compound	space group	theory	bulk modulus B [GPa]
LiCuBi2Se4	Cm	ML-r²SCAN+rVV10	40
LiAgO	I4/mmm	ML-DFT (r2SCAN)	67